Surrogate-model predictions

Compound	Space group	Case	Functional	Remark	Result
θ-Al2O3	No. 12	La–Zn defect pair (LaAl–ZnAl)	ML-estimated HSE06	shallow levels aren't counted	(0/-) CTL above the VBM 1.4 eV
monoclinic ordered Hf0.5Zr0.5O2	No. 7	La–Sc defect pair (LaZr–ScZr), ordered alloy phase	ML-estimated HSE06	-	association energy for Fermi level in the middle of the gap (positive = bound) -0.11 eV
rutile GeO2	-	C–La defect pair (CGe–LaGe)	ML-HSE06	-	association energy for neutral pair from neutral constituents (positive = bound) 1.46 eV
cubic Y2O3	No. 206	C–Zr defect pair (CO–ZrY)	ML-estimated HSE06	shallow levels aren't counted	(3+/2+) CTL above the VBM 2.68 eV
AlAs	F-43m	Sb migration by the interstitial mechanism, zinc-blende, charge 0	ML-estimated r2SCAN	-	migration barrier 0.81 eV
2H-WSe2	-	C–Hf defect pair (CSe–HfW)	ML-estimated HSE06	-	association energy for C_Se′ + Hf_W′ ⇌ (C_Se–Hf_W)′′ (positive = bound) 0.15 eV
baddeleyite (ZrO2)	-	Sr–Zn defect pair (SrZr–ZnZr)	surrogate HSE06	-	association energy for Sr_Zr× + Zn_Zr× ⇌ (Sr_Zr–Zn_Zr)× (positive = bound) 1.42 eV
ZB InP	-	Zr–vacancy defect pair (ZrIn–VIn)	ML-estimated HSE06	shallow levels aren't counted	(+/0) CTL below the CBM 1.09 eV
w-AlN	-	Mg–W defect pair (MgAl–WAl)	ML-predicted HSE06	-	association energy for Mg_Al′ + W_Al× ⇌ (Mg_Al–W_Al)′ (positive = bound) 0.11 eV
zinc-blende GaAs	F-43m	Sc on Ga's site next to interstitial H	estimated HSE06	shallow levels aren't counted	(+/-) CTL below the CBM 0.48 eV
monoclinic HfO2	P21/c	interstitial Cu next to interstitial Na	ML-estimated HSE06	-	association energy for Cu_i′ + Na_i′ ⇌ (Cu_i–Na_i)′′ (positive = bound) 0.33 eV
SiC	P63mc	In migration by the vacancy mechanism, 4H, on Si's site, paired with a vacancy of Si, charge +1	ML-r2SCAN	-	migration barrier 6.5 eV
sphalerite-type CdTe	-	In–Si defect pair (InCd–SiTe)	ML-estimated HSE06	shallow levels aren't counted	(+/-) CTL above the VBM 0.41 eV
c-BN	-	C–Ge defect pair (CB–GeB)	estimated HSE06	shallow levels aren't counted	(0/2-) CTL above the VBM 5.71 eV
monoclinic InGaZnO4 (indium gallium zinc oxide)	No. 10	Nb–F defect pair (Nb_Ga–F_i), ordered alloy phase	ML-HSE06	-	association energy for Fermi level at the valence band maximum (positive = bound) -0.14 eV
HfSiO4	I41/amd	S on O's site next to a vacancy of Si	ML-HSE06	-	association energy for Fermi level in the middle of the gap (positive = bound) 2.9 eV
MgO	Fm-3m	Sn on Mg's site next to interstitial H	estimated HSE06	-	association energy for Sn_Mg× + H_i′ ⇌ (Sn_Mg–H_i)′ (positive = bound) 0.78 eV
zinc-blende BAs	-	diffusion of interstitial H, 1- charge state	estimated r2SCAN	-	migration barrier 1 eV
2H-MoS2	-	W–N defect pair (W_Mo–N_i)	estimated HSE06	-	association energy for neutral pair from neutral constituents (positive = bound) 0.11 eV
wurtzite ZnO	-	Hf–Sn defect pair (HfZn–SnZn)	ML-HSE06	-	association energy for Hf_Zn•• + Sn_Zn•• ⇌ (Hf_Zn–Sn_Zn)•••• (positive = bound) -1.64 eV
CuAu-I ordered In0.5Ga0.5As	No. 115	Cd–Cd defect pair (CdIn–CdIn), ordered alloy phase	ML-estimated HSE06	-	association energy for Cd_In′ + Cd_In′ + 2 h⁺ ⇌ (Cd_In–Cd_In)× (positive = bound) -0.07 eV
GaP	F-43m	Ge migration by the interstitial mechanism, zinc-blende, charge 0	estimated r2SCAN	-	migration barrier 0.77 eV
cubic C	No. 227	B–F defect pair (B_C–F_i)	estimated HSE06	-	association energy for Fermi level in the middle of the gap (positive = bound) -1.4 eV
wurtzite GaN	No. 186	B–Hf defect pair (BGa–HfGa)	ML-HSE06	-	association energy for neutral pair from neutral constituents (positive = bound) 0.16 eV
Ge-I	-	vacancy–C defect pair (V_Ge–C_i)	surrogate HSE06	-	association energy for V_Ge′ + C_i× ⇌ (V_Ge–C_i)′ (positive = bound) 2.57 eV
fluorite-type CoSi2	-	migration of the Ta_Si–V_Si pair	estimated r2SCAN	-	migration barrier 2.13 eV
bixbyite Sc2O3	-	Be–Cl defect pair (Be_i–Cl_i)	ML-estimated HSE06	-	association energy for Be_i•• + Cl_i• ⇌ (Be_i–Cl_i)••• (positive = bound) -0.16 eV
anatase TiO2	No. 141	N–Sc defect pair (NO–ScTi)	ML-estimated HSE06	shallow levels aren't counted	(6+/4+) CTL above the VBM 1.56 eV
α-quartz SiO2	No. 154	Be–vacancy defect pair (BeSi–VO)	surrogate HSE06	-	association energy for Fermi level at the conduction band minimum (positive = bound) 0.23 eV
bixbyite In2O3	No. 206	Lu–Sc defect pair (LuIn–ScIn)	surrogate HSE06	-	association energy for Lu_In× + Sc_In• ⇌ (Lu_In–Sc_In)• (positive = bound) 0.09 eV
β-Ga2O3	No. 12	Si–Li defect pair (Si_O–Li_i)	estimated HSE06	shallow levels aren't counted	(+/-) CTL below the CBM 0.97 eV
β-Si3N4	-	As–Ti defect pair (AsSi–TiSi)	ML-HSE06	-	association energy for As_Si• + Ti_Si× ⇌ (As_Si–Ti_Si)• (positive = bound) 0.08 eV